AlSc3N4 [P2/c]; ML-r2SCAN shifted to the HSE06 gap; refractive index at 589 nm: 3.1
C16H11N2OP [P-1]; ML-r2SCAN shifted to the HSE06 gap; refractive index at 589 nm: 1.9
SnMnCu2S4 [I-42m]; ML-r2SCAN+rVV10 shifted to the HSE06 gap; refractive index at 589 nm: 3.1
MnTeO3 [P21/m]; ML-r2SCAN+rVV10 shifted to the HSE06 gap; refractive index at 589 nm: 2.2
U2PuLi5S12F4 [P2/m]; ML-r2SCAN+U shifted to the HSE06 gap; refractive index at 589 nm: 2.6
C10H10Ag2O8S2 [P21/c]; ML-r2SCAN+rVV10 shifted to the HSE06 gap; refractive index at 589 nm: 1.8
PuNiYO6 [P-31c]; ML-r2SCAN+U shifted to the HSE06 gap; refractive index at 589 nm: 2.5
AuBa2P3 [P21/c]; ML-r2SCAN shifted to the HSE06 gap; refractive index at 589 nm: 3.9
SnTiCd2O6 [R3]; ML-r2SCAN shifted to the HSE06 gap; refractive index at 589 nm: 2.2
elpasolite CrKRb2F6; ML-r2SCAN shifted to the HSE06 gap; refractive index at 589 nm: 1.5
Re6Sr16O37 [C2/m]; ML-r2SCAN shifted to the HSE06 gap; refractive index at 589 nm: 2.3
K2SeBr6 [R-3m]; ML-r2SCAN+rVV10 shifted to the HSE06 gap; refractive index at 589 nm: 2.7
C20H14MnO10 [P-1]; ML-r2SCAN+rVV10 shifted to the HSE06 gap; refractive index at 589 nm: 1.9
Ba2NaTeP2 [P1]; ML-r2SCAN+rVV10 shifted to the HSE06 gap; refractive index at 589 nm: 3.2
GaNiLaCaO5 [R-3]; ML-r2SCAN shifted to the HSE06 gap; refractive index at 589 nm: 2.1
ZrAgRbBr6 [P-31c]; ML-r2SCAN+rVV10 shifted to the HSE06 gap; refractive index at 589 nm: 2.0
BiPSe4 [C2/c]; ML-r2SCAN+rVV10 shifted to the HSE06 gap; refractive index at 589 nm: 3.7
C22H28Br6O9 [R3m]; ML-r2SCAN+rVV10 shifted to the HSE06 gap; refractive index at 589 nm: 1.7
RuSi64 [P-43m]; ML-r2SCAN shifted to the HSE06 gap; refractive index at 589 nm: 3.8
SrTl3Na3Br8 [R-3m]; ML-r2SCAN+rVV10 shifted to the HSE06 gap; refractive index at 589 nm: 1.9
WTlO4 [C2/m]; an ML model of an independent-particle absorption spectrum (r2SCAN, shifted to G0W0's gap); refractive index at 589 nm: 2.3
In2Cs8O7 [P21/c]; ML-r2SCAN+rVV10 shifted to the HSE06 gap; refractive index at 589 nm: 1.9
Hf4Ba2O9F2 [Cm]; ML-r2SCAN shifted to the HSE06 gap; refractive index at 589 nm: 1.9
C12H9ClP2O4 [P-1]; ML-r2SCAN+rVV10 shifted to the HSE06 gap; refractive index at 589 nm: 1.8